Machine-learned estimates follow: all values approximate what the named method would give, and none is a calculation or measurement. Some random noise has been added.

Note that the ML-predicted DFT-r2SCAN dopant segregation energy (best interface site relative to the semiconductor interior, negative if the interface is preferred) for antimony on the Ge sublattice at the plane of contact between Li and Ge(001) (remark: an idealized interface) is about -1.6 eV.
Question: For the Pb(111)/Hf-terminated HfB2(0001) stack with 10.5 nitrogen atoms per square nanometre between the layers (remark: this method has passed no lab check, and failed one on pairs that react), what is the relaxed separation work in ML-predicted r²SCAN+rVV10? Answer: 0.9 J m⁻².
The ML-predicted DFT-HSE06 binding energy (energy released on pairing) for neutral defects for Bi on Se's site next to interstitial B in 2H-WSe2 (P63/mmc) is 2.22 eV.
We consider the cobalt adatom trapped at the V_Mo defect in 1L-MoTe2, for which the ML-predicted DFT-HSE06 binding energy (drop in energy from two distant neutral defects to one neutral pair) is 2.9 eV.
Question: For a vanadium atom occupying an In lattice site complexed with Fe in an interstitial position in CuAu-I ordered In0.5Ga0.5As (P-4m2, tetragonal, ordered alloy), what is the binding energy E_b for neutral defects (energy released on pairing) in ML-predicted DFT-HSE06? Answer: about 1.5 eV.
With the ML-predicted DFT-HSE06 functional, the binding energy Eb (neutral defects, positive if bound) for the Nb_i-Re_Si associate in zinc-blende Si0.5Ge0.5 (an ordered alloy) works out to 2.2 eV.
Result for a scandium–hafnium defect pair (Sc_i–Hf_i) in wurtzite GaN, ML-predicted DFT-HSE06 level, binding energy (neutral pair from neutral constituents, energy cost of separating the pair): 0.5 eV.
The ML-predicted DFT-r2SCAN functional places the impurity-modified work of separation for a film of Cu(111) on Nb2C(01-11) with 7.1e14 atoms/cm² of manganese at the interface (remark: not checked against measurements) at 3.5 J m⁻².
